At the ML-r2SCAN meta-GGA level, the (110) surface of Ag4Au3Zn4 in Imm2 shows an E_surf of 0.93 J/m².
At the ML-r2SCAN meta-GGA level, MgClF in P4/nmm shows a formation energy per atom of -3.00 eV/atom.
According to ML-RPBE, the (21-31) YFeSn3 surface in P6/mmm has a DFT (RPBE) adsorption energy for H* of -0.22 eV.
According to ML-r2SCAN meta-GGA, BiTiAsO5 in C2/c has an effective mass of electrons of 1.48 m₀.
According to ML-r2SCAN meta-GGA, the (201) SrRhIrSn2 surface in P4/nmm has an E_surf of 1.11 J/m².
According to ML-r²SCAN+U, CoRh2HfO8 in P2/m has a ħω_p of 1.47 eV.
According to ML-r²SCAN+rVV10, glassy hafnium gallium silicon oxide (Ga/(Hf+Ga+Si) = 0.27, Si/(Hf+Ga+Si) = 0.07) (remark: a learned potential made the glass) has an E-modulus of 134 GPa.
At the ML-r²SCAN+rVV10, averaged at 300 K level, C13H15F5OZn in P-1 shows a mean hole effective mass mh* of 11.0 m₀.